At the ML-HSE06 with spin–orbit coupling level, the Cd₀.₁₈₇₅Mg₀.₈₁₂₅S/ZnSe interface, strained to GaAs (001) (remark: this method failed a lab check) shows a CBO (ZnSe relative to Cd₀.₁₈₇₅Mg₀.₈₁₂₅S) of -0.21 eV.
According to ML-r2SCAN, orthorhombic Fe₄NbZrSi₃ [Imm2, #44] has a shear modulus G of 97 GPa.
According to ML-r2SCAN, hexagonal Sn₂Hf (112̄1) [P6/mmm, #191] has a specific surface energy of 0.70 J m-2.
According to ML-HSE06, monoclinic TaPrO₄ (011) [P2/c, #13] (from the bulk band edges) (remark: 4f levels left out) has an ionization potential (IP) of 6.58 eV.
At the ML-r2SCAN+rVV10 with HSE06 band edges level, the TaC(100)–single-layer PtS₂ interface (remark: this method failed a lab check) shows an n-type SBH of 0.75 eV.
According to ML-r2SCAN, TaNi₃ on top of AlSb(110) has a specific interfacial energy of 0.74 J m-2.
According to ML-r2SCAN, amorphous Si₀.₇₇Y₀.₂₃O₀.₉₄₂N₀.₆₂₈ (remark: a learned potential made the glass) has an energy of formation of -2.30 eV per atom.
According to ML-r2SCAN+rVV10 with HSE06 band edges, an As atom occupying a S lattice site in cubic NbCu₃S₄ [P4̄3m, #215] (remark: further charges may be stable) has a (+/0) donor level above the valence band of 0.29 eV.
At the ML model of the study of adsorption in HSE06+D4 (starting from r2SCAN+rVV10's structures) level, monoclinic Sb₄K₆S₁₈ (001) [P2₁/c, #14] shows a CO adsorption energy (HSE06+D4) of -0.21 eV.
According to ML-r2SCAN, monoclinic Ga₄HgSb₄Te [Cm, #8] (evaluated at temperature T = 300 K) has a lattice contribution to thermal conductivity in the isotopically pure limit of 3.04 W m⁻¹ K⁻¹.
According to ML-r2SCAN+rVV10 with HSE06 band edges, the graphite–single-layer BiOCl interface (remark: this method failed a lab check) has an n-type SBH of -0.01 eV.
According to ML-r2SCAN, HfSiO₄ with a PdTc overlayer (remark: a learned potential made the glass; this method failed a lab check) has an effective metal work function of 4.65 eV.